| Formula | Space group | Case | Functional | Remark | Transition level above valence band (+1/0) [eV] |
|---|---|---|---|---|---|
| BiCuO2 | No. 11 | Te replacing Bi | ML-r2SCAN+rVV10 with HSE06 band edges | further charges may be stable | 1.7 |